# ML estimates for materials that may not exist (not first-principles results)

- Ra2MgB6O12 (space group No. 4): ML-r2SCAN effective mass of electrons 0.53 mₑ
- Rb2Mg3Tl4BrCl11 (space group I-4): ML-r2SCAN+rVV10 effective mass of electrons 1.17 mₑ
- Si12H8F3N3O (space group P-1): ML-r2SCAN+rVV10 effective mass of electrons 1.45 mₑ
- YAgMo2O8 (space group No. 12): ML-r2SCAN effective mass of electrons 2.39 mₑ
- W2V5O15 (space group P2/c): ML-r2SCAN+U effective mass of electrons 3.9 mₑ
- C12H10N2Po2 (space group No. 4): ML-r2SCAN+rVV10 effective mass of electrons 2.38 mₑ
- MgNbV2O6 (space group No. 1): ML-r2SCAN+U effective mass of electrons 7.8 mₑ
- Na2BaThI8 (space group No. 119): ML-r2SCAN effective mass of electrons 7.3 mₑ
- C16H24N2CuO14S2 (space group No. 2): ML-r2SCAN+rVV10 effective mass of electrons 18.5 mₑ
- YScTe2Se2 (space group No. 15): ML-r2SCAN+rVV10 effective mass of electrons 0.52 mₑ
- Rb3LiBe2H8 (space group P-3m1): ML-r2SCAN effective mass of electrons 0.67 mₑ
- CaZnNiF6 (space group No. 163): ML-r2SCAN+U effective mass of electrons 14.7 mₑ
- NiC2O4·4H2O (space group No. 152): ML-r2SCAN+rVV10 effective mass of electrons 13.4 mₑ
- Zn3MoN4 (space group No. 61): ML-r2SCAN effective mass of electrons 1.51 mₑ
- RbYZnSe3 (space group No. 63): ML-r2SCAN+rVV10 effective mass of electrons 0.61 mₑ
- Ag2TeSe2O (space group No. 9): ML-r2SCAN+rVV10 effective mass of electrons 0.55 mₑ